{"formula": "glassy 27.4In2O3-38.2SnO2-34.4ZnO (mol%)", "xc": "ML-r²SCAN+rVV10", "remark": "a learned potential made the glass", "mass density [g/cm³]": 6.6}